Calculated results with some random noise added

approximate HSE06 predicts that interstitial F next to interstitial F in CaF2 (space group Fm-3m) has a transition level above valence band (0/-1) of 2.09 eV.
approximate HSE06 gives the complex formed by a nitrogen-on-boron antisite defect and carbon incorporated on the boron sublattice (N(B)–C(B)) in hexagonal BN a transition level below conduction band (+1/0) of 2.35 eV.
approximate HSE06 predicts that Ga on Al's site next to Si on Al's site in θ-Al2O3 (space group C2/m) has a binding energy (positive if they attract) (Ga_Al(0) + Si_Al(+1) → Ga_Al–Si_Al(+1)) of -0.17 eV.
approximate HSE06 predicts that the complex formed by strontium incorporated on the hafnium sublattice and lanthanum incorporated on the zirconium sublattice (Sr(Hf)–La(Zr)) in ordered Hf0.5Zr0.5O2 (space group Pc) (ordered arrangement of the alloy atoms) has a binding energy (positive if they attract) (La_Zr(-1) + Sr_Hf(-2) → La_Zr–Sr_Hf(-3)) of 0 eV.
approximate r²SCAN predicts that diffusion of indium-site beryllium via indium vacancies in InP (space group F-43m) (zinc-blende, q=-4) (remark: The guest and the vacancy have formal charges of one sign, so they may repel, and be kept together only by the definition) has a migration barrier (in all three dimensions) of 2.61 eV.
approximate HSE06 gives the complex formed by a silicon vacancy and fluorine incorporated on the oxygen sublattice (V(Si)–F(O)) in hafnon (HfSiO4) (remark: the host may rearrange around F_O–v_Si(+2); a lower state of F_O–v_Si(+2) may be missing; F_O–v_Si(+1) can rearrange into a lower defect; the host may rearrange around F_O–v_Si(+1); F_O–v_Si can rearrange into a lower defect) a transition level above valence band (+2/+1) of 0.95 eV.
approximate r²SCAN predicts that Mo migration by the interstitial mechanism in WSe2 (space group P63/mmc) (bulk 2H, charge +2, unpaired electrons: 4) (remark: r2SCAN's barrier changed by -0.13 eV from the smaller supercell to the larger, so it may not be converged in the cell's size) has a migration barrier (within the (0 0 1) plane) of 1.33 eV.
approximate HSE06 predicts that the complex formed by a zinc vacancy and nitrogen incorporated on the tellurium sublattice (V(Zn)–N(Te)) in zinc-blende ZnTe (remark: N_Te–v_Zn can rearrange into a lower defect) has a binding energy (positive if they attract) (N_Te(-1) + v_Zn(-1) → N_Te–v_Zn(-2)) of -0.35 eV.
approximate HSE06 gives Mg on Si's site next to Si on N's site in beta-Si3N4 (space group P63/m) a transition level above valence band (+1/0) of 2.51 eV.
approximate HSE06 gives Al on Ga's site next to interstitial N in wurtzite GaN (space group P63mc) a binding energy (positive if they attract) (Al_Ga(0) + N_i(+3) → Al_Ga–N_i(+3)) of -0.24 eV.
approximate HSE06 gives the complex formed by lithium at an interstitial site and indium incorporated on the hafnium sublattice (Li(i)–In(Hf)) in m-HfO2 (remark: the host may rearrange around In_Hf(+1)) a binding energy (positive if they attract) (Fermi level at the host's own trapped hole's level) of 0.05 eV.
approximate HSE06 predicts that Al on Ga's site next to Sn on Ga's site in beta-Ga2O3 (space group C2/m) has a binding energy (positive if they attract) (Fermi level at the conduction band's bottom) of 0.06 eV.